Neural-network predictions for materials that may not exist (not calculations):

compound, space group, system, method, remark, result
Al34.5Si5.7B3.5O32.1N24.2 glass, -, -, ML-r2SCAN meta-GGA, a learned potential made the glass, ε_s 9
P21/c Ba2Bi2O5(100) on P63/mmc Na3P(0001), -, -, ML-r2SCAN+rVV10 with HSE06 band edges, -, VBO (Ba2Bi2O5 relative to Na3P) -1.6 eV
Sc4SnO7, Pmn21, "interstitial H, in the growth that favours it most", ML-r2SCAN with HSE06 band edges, further charges may be stable, ΔH_f (E_F = E_VBM + E_g/2) 1.0 eV
barium calcium zinc silicide (BaCaZn2Si2), "P-3m1, No. 164", -, ML-r2SCAN meta-GGA, -, bulk elastic modulus 54 GPa